Surrogate-model predictions

HfO2 (P21/c), migration of interstitial Fe, monoclinic, charge +4 / surrogate r2SCAN / rate-limiting migration barrier: 3.06 eV
β-Ga2O3, complex of substitutional O on the Ga sublattice and interstitial Ga / estimated HSE06 / Fermi-level-dependent binding energy at the host's own trapped hole's level: -0.77 eV
α-quartz SiO2 (P3221), F interstitial immediately neighbouring a single Te atom replacing O / estimated HSE06 / Fermi-level-dependent binding energy at the valence band's top: 2.6 eV
bixbyite Sc2O3, Al_Sc-Y_Sc complex / ML-estimated HSE06 (remark: shallow levels aren't counted) / E(0/-1) − E_VBM: 5.6 eV
GaP (F-43m), Cd_Ga + V_Ga complex in charge state -4, zinc-blende / estimated HSE06 / migration enthalpy: 2.16 eV
wurtzite GaN, La occupying one Ga site and Se on the N sublattice side by side / estimated HSE06 / binding energy in the neutral charge state: -0.12 eV
HfSiO4 (I41/amd), Na on Hf's site next to a vacancy of Hf / ML-predicted HSE06 / association energy for Na_Hf(-3) + v_Hf(-2) → Na_Hf–v_Hf(-5): -1.06 eV
HfZrO4 (Pc), Cu_i defect adjacent to W occupying one Zr site, an ordered alloy / ML-HSE06 / binding energy (positive if they attract) (W_Zr(-1) + Cu_i(+1) → W_Zr–Cu_i(0)): 0.71 eV
4H-SiC (P63mc), Ge_Si substitution paired with a H_i interstitial / ML-estimated HSE06 / binding energy for Ge_Si(0) + H_i(-1) → Ge_Si–H_i(-1): -0.02 eV
TiO2, interstitial Ni atoms in charge state +1, rutile / surrogate r2SCAN / hopping barrier for long-range diffusion: 0.46 eV
θ-Al2O3, nearest-neighbor pair of a nickel atom at an interstitial site and fluorine replacing an oxygen atom / ML-estimated HSE06 / charge-conserving binding energy for F_O(+1) + Ni_i(0) → F_O–Ni_i(+1): 0.44 eV
bixbyite In2O3, substitutional N on the O site in the first coordination shell of the B-on-In substitution / surrogate HSE06 / binding energy of the -1 complex: 0.28 eV
bulk 2H-MoS2, Nb on Mo's site next to interstitial Na / estimated HSE06 / binding energy evaluated at the valence band's top: 0.38 eV
germanium, vacancy-assisted Ti on Ge sites (with V_Ge) carrying total charge -2 / surrogate HSE06 / migration barrier: 1.47 eV
C, vacancy-assisted Cr on C sites (with V_C) in the +1 charge state, diamond-cubic / estimated r2SCAN / kinetic barrier to long-range diffusion: 7.99 eV
hexagonal La2O3, interstitial K atom adjacent to Ag substituting for La / ML-HSE06 / binding energy associated with Ag_La(-2) + K_i(+1) → Ag_La–K_i(-1): 0.93 eV